Machine-learned estimates follow: all values approximate what the named method would give, and none is a calculation or measurement. Some random noise has been added.

In this work, the defect binding energy (pair and separate parts all uncharged, positive means bound) for monolayer MoS2 containing a single Zr adatom and an adsorbed O atom as nearest neighbours at the surrogate HSE06 level is about 3.9 eV.
Our surrogate HSE06 estimate of the defect-pair binding energy (all species neutral, positive for attraction) for the C_Ge substitutional defect in the first coordination shell of an interstitial N atom in SiGe, ordered as zinc blende (the real alloy is random) is about 1.27 eV.
Note that the surrogate HSE06 neutral complex binding energy for the 1NN complex of a single Pt atom replacing Si with substitutional Zn on the Si site in SiGe is about 0.1 eV.
The surrogate HSE06 data give the pair dissociation energy (energy needed to split the neutral pair into isolated neutral defects) for a single Be atom replacing Ge paired with substitutional Mo at nearest-neighbour distance in germanium as about 0.0 eV.
Based on surrogate r2SCAN, the segregation energy (final minus initial energy as the dopant leaves the semiconductor interior for the best interface site) for Sc at an interstitial site in the interfacial region of Cr (bcc)/Si(111) (remark: an idealized interface) is estimated at -2.85 eV.
Property: neutral-pair binding energy; system: an extra Na atom between lattice sites and an interstitial Pd atom on neighbouring sites in silicon; surrogate HSE06 value: 1.2 eV.
Applied to a film of Ru(0001) on β-silicon nitride-type Si3N4(10-10) with 3.4 atoms/nm² of F at the interface (remark: not checked against measurements), surrogate r2SCAN gives the relaxed work of separation as 0.0 J/m2.
If surrogate r2SCAN is used for one W atom in an interstitial position in the interfacial region of MgGa2/Si(111) (remark: an idealized interface), the resulting segregation energy (minimum dopant energy over interface sites minus its energy within the semiconductor) is -1.6 eV.
The surrogate HSE06 result for the pair stabilization energy (energy saved by combining two neutral defects into a neutral complex) of the 1NN complex of Nb at an interstitial site with a substitutional Al atom in silicon is 1.7 eV.
In this work, the binding energy for a single Cr atom replacing W immediately neighbouring a single Cu interstitial in WSe2 (P63/mmc) (remark: all defects neutral) at the surrogate HSE06 level is about 1.2 eV.
